Ca3Ga6Se8O4 (P-3m1) was studied in ML-r2SCAN meta-GGA (remark: without LO-TO splitting), where its ω_max(Γ) equals 805 cm^-1.

Mg2Sc6Zn (I4/mcm) was studied in ML-r2SCAN+rVV10, where its formation energy from the elements equals 0.0 eV atom⁻¹.

amorphous Ta0.55Si0.36La0.09O1.209N0.68 was studied in ML-r2SCAN meta-GGA (remark: a learned potential made the glass), where its predicted band gap (tail states included) equals 2.5 eV.

amorphous SiO2/HfO2 with an oxide layer of 50% Ge and 50% Pm was studied in ML-r2SCAN meta-GGA (remark: a learned potential made the glass; this method failed a lab check; the HfO2 is largely crystalline), where its Vt shift equals -0.29 V.

amorphous La44Ti36Nb20 oxide was studied in ML-r2SCAN+rVV10 (remark: a learned potential made the glass), where its energy of formation equals -3.5 eV atom⁻¹.

Cd3 Ga4 S9 (P1) was studied in ML-TASK, where its predicted bandgap equals 3.5 eV.

Ag3AuIn3O8 (C2) was studied in ML-r2SCAN meta-GGA, where its CBM effective mass equals 3 mₑ.

Germanium replacing phosphorus (Ge_P) in Ca1 P2 Sr1 (P-62m) was studied in ML-HSE06 hybrid DFT (remark: further charges may be stable), where its (0/-1) thermodynamic transition level above the valence band edge equals 0.5 eV.

Cd3 Mn1 Te4 (P-4m2) was studied in ML-r2SCAN+rVV10 and PBEsol+U, where its total (electronic + ionic) dielectric constant equals 11.

As2Te3(001) with a MgCl2(0001) overlayer was studied in ML-r2SCAN+rVV10 with HSE06 band edges, where its valence band discontinuity ΔEv (positive if higher in MgCl2) equals -4.2 eV.

Within ML-r2SCAN+rVV10 with HSE06 band edges, PbTi3O7(001) contacted by YGe(001) (remark: this method failed a lab check) is found to have a φBn of 0.5 eV.

Within ML-r2SCAN+rVV10, C7H7BrN2O (P-1) is found to have a CBM effective mass of 5 mₑ.

monolayer ZrSe2 on Tl(0001) was studied in ML-r2SCAN+rVV10, where its unrelaxed work of separation W_sep equals 0.6 J m-2.

Nb3Ge in contact with AlGaN2(000-1) was studied in ML-r2SCAN with HSE06 band edges (remark: this method failed a lab check), where its φBn equals 1.8 eV.

Within ML-r2SCAN meta-GGA, the Cu host with Tc solute at T = 850 K is found to have a Gibbs free energy of grain boundary segregation of -0.3 eV.

the Mg4 Zn5 Zr1 (110) surface (P4/mmm) was studied in ML-r2SCAN meta-GGA, where its work function Φ equals 4.0 eV.

P4/nmm PrOI(001) on C2/c GdNbO4(110) was studied in ML-r2SCAN+rVV10 with HSE06 band edges (remark: 4f levels left out), where its valence band discontinuity ΔEv (positive if higher in PrOI) equals -0.6 eV.

ScAlTiO5 (Amm2) was studied in ML-r2SCAN meta-GGA, where its total (electronic + ionic) dielectric constant equals 17.

Within ML-HSE06 + SOC, MgSeTe (Te content 87.5%)/In0.125Al0.5625Ga0.3125Sb, coherently strained to (001)-oriented InAs (remark: this method failed a lab check) is found to have a conduction band discontinuity ΔEc (positive if higher in In0.125Al0.5625Ga0.3125Sb) of -0.2 eV.

Within ML-r2SCAN+rVV10, C6H8FAgO2 (P41) is found to have a predicted bandgap of 3.8 eV.

ZrNi in contact with AlP(110) was studied in ML-r2SCAN meta-GGA, where its interfacial energy γ equals 0.1 J m-2.

Ca1 O24 Sr3 Ta8 (Pnnm) was studied in ML-HSE06 hybrid DFT, where its ion-clamped dielectric constant equals 4.2.

N4 Nb1 Zr3 (R-3m) was studied in ML-r2SCAN, quasi-harmonic to first order, where its average linear CTE at 300 K (r2SCAN) equals 7 ppm/K.

Within ML-RPBE, the (0001) surface of NiCo3Si3 (R-3) is found to have a RPBE adsorption energy of N of 0.2 eV.

Within ML-r2SCAN meta-GGA, the (010) surface of BaAu2SnSe4 (Pban) is found to have an ionization potential of 5.8 eV.

Within an ML model of the study of a defect (r2SCAN, against HSE06's band edges, with one trapped carrier's self-interaction removed), arsenic replacing selenium (As_Se) in Be2 Cd1 Se3 (Cc) (remark: further charges may be stable) is found to have an E_form (mid-gap Fermi level, growth conditions favoring the defect) of 0.4 eV.

Within ML-HSE06 hybrid DFT, F1 O3 Sc1 Te1 (P21/m) is found to have a predicted bandgap of 4.6 eV.

B2 Mo7 Pu1 Ta1 Zn1 (Pnma) was studied in ML-r2SCAN meta-GGA, where its unscreened plasma frequency equals 2.5 eV.

Rb1 S4 Sb1 Ti1 (I41/amd) was studied in ML-r2SCAN meta-GGA, where its r2SCAN high-frequency relative permittivity equals 6.6.

the Au host with Cl solute at T = 750 K was studied in ML-r2SCAN meta-GGA, where its Gibbs free energy of grain boundary segregation equals -0.5 eV.

Within ML-r2SCAN+U and HSE06, F6 Ga2 Tl1 V1 (R-3m) is found to have a total (electronic + ionic) dielectric constant of 25.

amorphous Zr0.7Mg0.19B0.11O0.571N0.789 was studied in ML-r2SCAN+rVV10 (remark: a learned potential made the glass), where its Young's modulus E equals 140 GPa.